Properties predicted by machine learning for materials that may not exist.

When the Li2Cd2SiSb3(010) surface (Pna2_1, No. 33) (from the bulk band edges) is calculated with ML-r²SCAN+rVV10, the conduction band minimum below the vacuum level is 3.58 eV.
We ran ML-HSE06 on the LaAgTi2O6(12-32) surface (R32, No. 155) (from the bulk band edges) and found that its conduction band minimum below the vacuum level is 3.40 eV.
When the YBiO3(0001) surface (P6_3/mmc, No. 194) (from the bulk band edges) is calculated with ML-HSE06, the conduction band minimum below the vacuum level is 2.19 eV.
We ran ML-r²SCAN on the Na3CdOF3(100) surface (P4/mmm, No. 123) (from the bulk band edges) and found that its conduction band minimum below the vacuum level is 2.37 eV.
When the Al2GeSb2(101) surface (P-42m, No. 111) (from the bulk band edges) is calculated with ML-r²SCAN+rVV10, the conduction band minimum below the vacuum level is 3.95 eV.
We ran ML-r²SCAN on the La2Se3(131) surface (C2/m, No. 12) (from the bulk band edges) and found that its conduction band minimum below the vacuum level is 3.62 eV.
We ran ML-HSE06 on the Sr2LaNbO6(001) surface (P2_1/c, No. 14) (from the bulk band edges) and found that its conduction band minimum below the vacuum level is 0.80 eV.
We ran ML-r²SCAN+rVV10 on the ordered Mg0.5Zn0.5GeAs2(110) surface (I-4, No. 82) (from the bulk band edges) and found that its conduction band minimum below the vacuum level is 4.20 eV.
When the Fr3P(10-10) surface (P6_3/mmc, No. 194) (from the bulk band edges) is calculated with ML-HSE06, the conduction band minimum below the vacuum level is 1.60 eV.
When the Sr2Nb2O7(001) surface (P2_1, No. 4) (from the bulk band edges) is calculated with ML-HSE06, the conduction band minimum below the vacuum level is 2.58 eV.
We ran ML-r²SCAN+rVV10 on the Y2Se5(100) surface (I4/m, No. 87) (from the bulk band edges) and found that its conduction band minimum below the vacuum level is 4.70 eV.
We ran ML-r²SCAN+rVV10 on the HfSn2S4(001) surface (Pnma, No. 62) (from the bulk band edges) and found that its conduction band minimum below the vacuum level is 4.23 eV.